# ML estimates for real and hypothetical materials

## Re$_{12}$Fe$_{17}$ (#217)
ML-r2SCAN results
E$_f$: 0.14 eV per atom

## Rb$_2$BaTi$_2$UO$_9$ (#165)
ML-HSE06 results
E$_f$: -2.96 eV per atom

## K3(SeO4)F (I4/mcm)
ML-r2SCAN results
E$_f$: -1.85 eV per atom

## MgTi$_5$MnAl$_3$Pd$_2$ (#123)
ML-r2SCAN results
E$_f$: -0.44 eV per atom

## Ca$_2$TeBi$_5$ (#65)
ML-r2SCAN+rVV10 results
E$_f$: -0.54 eV per atom

## Y$_8$Ni (#189)
ML-r2SCAN results
E$_f$: -0.04 eV per atom

## Si$_3$SeS$_2$O$_{12}$ (#62)
ML-r2SCAN+rVV10 results
E$_f$: -2.00 eV per atom

## RuPtAl$_2$ (#123)
ML-r2SCAN results
E$_f$: -0.99 eV per atom